Ba3Sb2P (P-62m) was studied in ML-r2SCAN+rVV10, where its isotopically pure average lattice thermal conductivity at room temperature (r2SCAN, BTE) equals 1.94 W m-1 K-1.